Estimated by a model fitted to DFT

With estimated r2SCAN+rVV10, we obtain for C2/m Ni3Sn4(100) on P4/mmm FePt(001) a W<sub>sep</sub> of 3.61 J/m2. Calculations on R-3m PdCoO2(0001) on Fm-3m Mg2Sn(111) with estimated r2SCAN+rVV10 (remark: this method failed a lab check: work of separation) yield a W<sub>sep</sub> of 3.13 J/m2. Calculations on perovskite NdRhO<sub>3</sub> (100) with a cubic CoSi<sub>2</sub> (110) overlayer with estimated r2SCAN+rVV10 (remark: this method failed a lab check: work of separation) yield a W<sub>sep</sub> of 3.14 J/m2. With estimated r2SCAN+rVV10, we obtain for Pm-3m CoAl(110) on I4/m Nb21S8(110) a W<sub>sep</sub> of 3.73 J/m2. Calculations on tetragonal La<sub>2</sub>O<sub>2</sub>Te (103) with a cubic GeTe (110) overlayer with estimated r2SCAN+rVV10 yield a W<sub>sep</sub> of 0.54 J/m2. With estimated r2SCAN+rVV10, we obtain for P63/mmc Tc(10-10) on R-3m Ba2NF(01-12) (remark: this method failed a lab check: work of separation) a W<sub>sep</sub> of 0.78 J/m2. Calculations on hexagonal BeO (10-10) with a monoclinic ZnSiO<sub>3</sub> (100) overlayer with estimated r2SCAN+rVV10 yield a W<sub>sep</sub> of 1.21 J/m2. Calculations on orthorhombic Ru<sub>4</sub>Si<sub>3</sub> (010) with a hexagonal LaZn<sub>5</sub> (10-10) overlayer with estimated r2SCAN+rVV10 yield a W<sub>sep</sub> of 2.78 J/m2. With estimated r2SCAN+rVV10, we obtain for P4/mbm V3B2(110) on P63/mmc AlTi4N3(0001) a W<sub>sep</sub> of 5.78 J/m2. With estimated r2SCAN+rVV10, we obtain for D022 NbGa<sub>3</sub> (112) with an orthorhombic Hf<sub>3</sub>AlN (021) overlayer a W<sub>sep</sub> of 3.4 J/m2. With estimated r2SCAN+rVV10, we obtain for Pm-3m ScAl3(111) on P-3m1 HfSe2(0001) (remark: this method failed a lab check: work of separation) a W<sub>sep</sub> of 0.6 J/m2. With estimated r2SCAN+rVV10, we obtain for P6/mmm NbAu2(10-10) on Fd-3m C(110) (remark: this method failed a lab check: work of separation) a W<sub>sep</sub> of 5.11 J/m2. Calculations on trigonal SrMg<sub>2</sub>Bi<sub>2</sub> (0001) with a hexagonal SrPd<sub>5</sub> (0001) overlayer with estimated r2SCAN+rVV10 (remark: this method failed a lab check: work of separation) yield a W<sub>sep</sub> of 2.45 J/m2. With estimated r2SCAN+rVV10, we obtain for cubic CaSe (100) with a hexagonal YCuO<sub>2</sub> (11-22) overlayer a W<sub>sep</sub> of 0.85 J/m2. Calculations on CoSi (110) covered by Y (0001) with estimated r2SCAN+rVV10 (remark: this method has passed no lab check, and failed one on pairs that react) yield a W<sub>sep</sub> of 3.51 J/m2. Calculations on cubic YP (100) with a fluorite-type PtIn<sub>2</sub> (111) overlayer with estimated r2SCAN+rVV10 yield a W<sub>sep</sub> of 1.2 J/m2. Calculations on trigonal ThCu<sub>2</sub>P<sub>2</sub> (0001) with a bcc Cr (110) overlayer with estimated r2SCAN+rVV10 (remark: this method failed a lab check: work of separation) yield a W<sub>sep</sub> of 2.79 J/m2. With estimated r2SCAN+rVV10, we obtain for hexagonal Mo<sub>2</sub>GaC (0001) with an antiperovskite Ti<sub>3</sub>InN (111) overlayer a W<sub>sep</sub> of 5.28 J/m2. With estimated r2SCAN+rVV10, we obtain for Fd-3m NdMg2(111) on Fm-3m HfO2(111) (remark: this method failed a lab check: work of separation) a W<sub>sep</sub> of 1.42 J/m2. With estimated r2SCAN+rVV10, we obtain for cubic CrN (100) with a tetragonal ZrSiSe (001) overlayer (remark: this method failed a lab check: work of separation) a W<sub>sep</sub> of 0.67 J/m2. Calculations on pyrite-type PdAs<sub>2</sub> (100) with a cubic CoSi (100) overlayer with estimated r2SCAN+rVV10 yield a W<sub>sep</sub> of 2.41 J/m2. Calculations on orthorhombic PdGe (111) with a δ-Ni<sub>2</sub>Si (101) overlayer with estimated r2SCAN+rVV10 yield a W<sub>sep</sub> of 2.77 J/m2. With estimated r2SCAN+rVV10, we obtain for cubic AlAs (110) with a tetragonal BaSrTi<sub>2</sub>O<sub>6</sub> (100) [perovskite (110)] overlayer a W<sub>sep</sub> of 1.61 J/m2. With estimated r2SCAN+rVV10, we obtain for orthorhombic SrN<sub>6</sub> (113) with a cubic SrHg (110) overlayer (remark: this method failed a lab check: work of separation) a W<sub>sep</sub> of 0.69 J/m2.